ML estimates for real and hypothetical materials (not calculations):

Calculations on a Ta monovacancy (V_{Ta}) in SrAl2Ta2O9 (space group Cmc2_1) with ML-r2SCAN with HSE06 band edges (remark: further charges may be stable) yield a (0/-) thermodynamic transition level below the conduction band edge of 3.3 eV.